# Values estimated by a neural network for known or invented materials (not first-principles results)

compound & space group & method & ab-plane effective electron mass [m0] \\
\hline
AlB$_{2}$CoO$_{6}$ & R$\bar{3}$ & ML-r²SCAN+U & 5.4 \\
K3Na3AsP & P63/mmc & ML-r²SCAN+rVV10 & 0.180 \\
Fe$_{2}$HgNb$_{2}$O$_{10}$Sc & P4$_{2}$/mnm & ML-r²SCAN+U & 3.4 \\
Ba8NaAs5 & I-4 & ML-r²SCAN+rVV10 & 1.47 \\
BiGaMoO$_{6}$ & P4$_{2}$nm & ML-r²SCAN & 1.99 \\
CaO$_{8}$Zn$_{7}$ & P3m1 & ML-r²SCAN & 0.248 \\
ScH2Br3 & P63/mmc & ML-r²SCAN+rVV10 & 2.71 \\
Ca$_{2}$MgO$_{8}$V$_{2}$ & R$\bar{3}$ & ML-r²SCAN & 7.1 \\